These calculated values have been blurred a little, so none is exact.

Density functional theory with approximate r²SCAN puts the segregation energy at the deepest site for Al solute in Ta at 800 K at -1.0 eV.
Approximate r²SCAN puts the segregation energy at the deepest site for P solute in Au at 450 K at -0.9 eV.
System: Pd solute in Ru at 500 K; functional: approximate r²SCAN; segregation energy at the deepest site: -0.41 eV.
For O solute in Cu at 600 K, the segregation energy at the deepest site at the approximate r²SCAN level of theory is about -1.63 eV.
According to approximate r²SCAN, the segregation energy at the deepest site for Se solute in Rh at 900 K equals about -1.9 eV.
Density functional theory with approximate r²SCAN puts the segregation energy at the deepest site for Ti solute in Ir at 450 K at about -0.25 eV.
The approximate r²SCAN value of the segregation energy at the deepest site for N solute in Pt at 800 K is about -0.94 eV.
According to approximate r²SCAN, the segregation energy at the deepest site for Ca solute in W at 700 K equals about -1.86 eV.
For reference, the approximate r²SCAN segregation energy at the deepest site for Au solute in Ni at 400 K is about -1.04 eV.
With approximate r²SCAN, the segregation energy at the deepest site for Ga solute in Ag at 900 K is -0.30 eV.
For reference, the approximate r²SCAN segregation energy at the deepest site for Cd in Mo at 500 K is -1.51 eV.
The table lists the approximate r²SCAN segregation energy at the deepest site for Li in Co at 450 K as -0.31 eV.
